# Properties predicted by machine learning for materials that may not exist (not calculations)

ML-HSE06 gives Fe incorporated on the In sublattice (FeIn) in ordered In₀.₂₅Al₀.₇₅P (P4̄3m) (remark: further charges may be stable) a transition level above valence band (0/-1) of 1.03 eV.
ML-HSE06 predicts that a Li-site vacancy (VLi) in SnZnCuLiTe₄ (I4̄) (remark: further charges may be stable) has a transition level above valence band (0/-1) of 0.05 eV.